Actually the ML-estimated Debye θ of Ce5Ga4 is 190 K.